Predictions of a model fitted to DFT for materials that may not exist.

We ran ML-r²SCAN on the Mg$_{3}$ZnTe$_{4}$ (211) surface in I$\bar{4}$2m and found that its surface energy is 0.5 J/m2. We ran ML-r²SCAN on the HfNi$_{4}$P$_{2}$ (211) surface in P4$_{2}$/mnm and found that its surface energy is 1.8 J/m2.